According to ML-r²SCAN with HSE06 band edges, a Li dopant on a Be site (Li_Be) in BeAlCoCO6 in C2, #5 (at the defect's most favorable μ limit) (remark: further charges may be stable) has a formation energy with the Fermi level at midgap of 0.30 eV.

According to ML-r²SCAN+rVV10 with HSE06 band edges, O on Te's site in BaTe in Fm-3m (in the growth that favours it most) (remark: further charges may be stable) has a formation energy with the Fermi level at midgap of 1.70 eV.

At the ML-r²SCAN with HSE06 band edges level, an interstitial H atom (H_i) in Ca2Ti3O8 in C2/m, #12 (at the defect's most favorable μ limit) (remark: further charges may be stable) shows a formation energy with the Fermi level at midgap of -0.17 eV.

At the ML-r²SCAN with HSE06 band edges level, an interstitial Cu atom (Cu_i) in Be2W3O8 in P6_3mc, #186 (at the defect's most favorable μ limit) (remark: further charges may be stable) shows a formation energy with the Fermi level at midgap of 2.56 eV.

According to ML-r²SCAN with HSE06 band edges, a vacancy on the Ca sublattice (V_Ca) in Ca2S(CN2) in R-3m, #166 (at the defect's most favorable μ limit) (remark: further charges may be stable) has a formation energy with the Fermi level at midgap of 2.40 eV.

At the ML model of the study of a defect (r²SCAN, against HSE06's band edges) level, an interstitial H atom (H_i) in TiTa2O7 in C2/c, #15 (remark: further charges may be stable) shows a formation energy of the defect with the Fermi level at mid-gap, under growth conditions that favour it of -0.52 eV.

According to ML-r²SCAN with HSE06 band edges, a vacancy on the Sc sublattice (V_Sc) in Sc2TeS2 in Immm, #71 (at the defect's most favorable μ limit) (remark: further charges may be stable) has a formation energy with the Fermi level at midgap of 2.01 eV.

At the ML-r²SCAN with HSE06 band edges level, a N dopant on an O site (N_O) in HfTiO4 in I4_1/a, #88 (at the defect's most favorable μ limit) (remark: further charges may be stable) shows a formation energy with the Fermi level at midgap of 1.88 eV.

At the ML-r²SCAN+rVV10 with HSE06 band edges level, a vacancy on the S sublattice (V_S) in CdHg2S3 in Cmc2_1, #36 (at the defect's most favorable μ limit) (remark: further charges may be stable) shows a formation energy with the Fermi level at midgap of 0.73 eV.

According to ML-r²SCAN with HSE06 band edges, a vacancy on the Li sublattice (V_Li) in LiMn3O6 in I4_1/amd, #141 (at the defect's most favorable μ limit) (remark: further charges may be stable) has a formation energy with the Fermi level at midgap of 1.25 eV.

At the ML-r²SCAN with HSE06 band edges level, an Er dopant on a Hg site (Er_Hg) in Cu2HgGeS4 in Pmn2_1, #31 (at the defect's most favorable μ limit) (remark: further charges may be stable) shows a formation energy with the Fermi level at midgap of 1.10 eV.

According to ML-r²SCAN with HSE06 band edges, Pt on Ga's site in SrGa2Ge2O8 in P21/c (in the growth that favours it most) (remark: further charges may be stable) has a formation energy with the Fermi level at midgap of 2.08 eV.

At the ML model of the study of a defect (r²SCAN+rVV10, against HSE06's band edges) level, an interstitial Br atom (Br_i) in uzonite (As4S5) (remark: further charges may be stable) shows a formation energy of the defect with the Fermi level at mid-gap, under growth conditions that favour it of 1.61 eV.

At the ML model of the study of a defect (r²SCAN, against HSE06's band edges) level, a vacancy on the O sublattice (V_O) in Mg3NiO4 in P-43m, #215 (remark: further charges may be stable) shows a formation energy of the defect with the Fermi level at mid-gap, under growth conditions that favour it of 2.65 eV.

At the ML-r²SCAN with HSE06 band edges level, a N dopant on a Se site (N_Se) in MgSe2 in Pa-3, #205 (at the defect's most favorable μ limit) (remark: further charges may be stable) shows a formation energy with the Fermi level at midgap of 3.23 eV.

At the ML-r²SCAN+rVV10 with HSE06 band edges level, Ag on Nb's site in K2AgNbS4 in Fddd (in the growth that favours it most) (remark: further charges may be stable) shows a formation energy with the Fermi level at midgap of 2.05 eV.

At the ML-r²SCAN with HSE06 band edges level, a vacancy on the Zr sublattice (V_Zr) in Sr3ZrSe5 in P2_1/c, #14 (at the defect's most favorable μ limit) (remark: further charges may be stable) shows a formation energy with the Fermi level at midgap of 1.64 eV.

At the ML model of the study of a defect (r²SCAN, against HSE06's band edges) level, interstitial H in HfNb2O5 in I-4m2 (remark: further charges may be stable) shows a formation energy of the defect with the Fermi level at mid-gap, under growth conditions that favour it of 1.15 eV.

At the ML-r²SCAN with HSE06 band edges level, a Sn dopant on a Bi site (Sn_Bi) in eulytine-type Bi4Ge3O12 (at the defect's most favorable μ limit) (remark: further charges may be stable) shows a formation energy with the Fermi level at midgap of 1.44 eV.

At the ML-r²SCAN with HSE06 band edges level, a vacancy on the O sublattice (V_O) in K2MgSnO4 in I-4, #82 (at the defect's most favorable μ limit) (remark: further charges may be stable) shows a formation energy with the Fermi level at midgap of 0.78 eV.

According to ML-r²SCAN with HSE06 band edges, a Zn dopant on a Se site (Zn_Se) in CuBSe2 in Pna2_1, #33 (at the defect's most favorable μ limit) (remark: further charges may be stable) has a formation energy with the Fermi level at midgap of 3.08 eV.

According to ML-r²SCAN with HSE06 band edges, a N dopant on an O site (N_O) in Sr3Ga2O6 in I4/mmm, #139 (at the defect's most favorable μ limit) (remark: further charges may be stable) has a formation energy with the Fermi level at midgap of 2.20 eV.

At the ML model of the study of a defect (r²SCAN, against HSE06's band edges) level, an interstitial Kr atom (Kr_i) in Ca2Ti3Ga2O11 in Pnma, #62 (remark: further charges may be stable) shows a formation energy of the defect with the Fermi level at mid-gap, under growth conditions that favour it of 5.37 eV.

At the ML-r²SCAN+rVV10 with HSE06 band edges level, Zn vacancy in Zn2GeSiAs4 in I-4 (in the growth that favours it most) (remark: further charges may be stable) shows a formation energy with the Fermi level at midgap of 0.97 eV.